Estimated by a model fitted to DFT

{"formula": "rock-salt HoS (100) deposited on Cu3Au-type PaIr3 (100)", "xc": "ML-estimated r²SCAN+rVV10", "W_sep [J/m2]": 3.04}